crystal, theory, remark, effective metal work function [eV]
AlZn on top of HfSiO4, ML-r²SCAN, a learned potential made the glass; this method failed a lab check, 3.96
Fe3Ba on top of Al2O3, ML-r²SCAN, a learned potential made the glass; this method failed a lab check, 3.33
"Hf3Y on top of HfO2, with 4.5 interfacial O atoms per nm²", ML-r²SCAN, a learned potential made the glass; this method failed a lab check, 3.38
Pb3Ru on amorphous SiO2, ML-r²SCAN, a learned potential made the glass; this method failed a lab check, 3.91
YTi on top of Al2O3, ML-r²SCAN, a learned potential made the glass; this method failed a lab check, 3.37
"crystalline Nb3AlN4 on top of Al2O3, with 7 interfacial O atoms per nm²", ML-r²SCAN, a learned potential made the glass; this method failed a lab check, 5.24
"crystalline CaZr on top of HfSiO4, with 7 interfacial O atoms per nm²", ML-r²SCAN, a learned potential made the glass; this method failed a lab check, 3.64
"crystalline Tc3Ru on top of ZrO2, with 4.5 interfacial O atoms per nm²", ML-r²SCAN, a learned potential made the glass; this method failed a lab check, 4.64